# Estimates from a network trained on simulations for real and hypothetical materials (not first-principles results)

ScLi6K2PO8 [Cmc21, no. 36] by ML-r²SCAN -> maximum effective transverse piezoelectric stress constant of a clamped thin film 0.4 C m⁻²
Cs3Nb3O12B2 [P31m, no. 157] by ML-r²SCAN -> maximum effective transverse piezoelectric stress constant of a clamped thin film 1.6 C m⁻²
Al5As3S3 [Pmm2, no. 25] by ML-r²SCAN -> maximum effective transverse piezoelectric stress constant of a clamped thin film 0.21 C m⁻²
WSeS [R3m] by ML-r²SCAN+rVV10 and r²SCAN -> maximum effective transverse piezoelectric stress constant of a clamped thin film 0.25 C m⁻²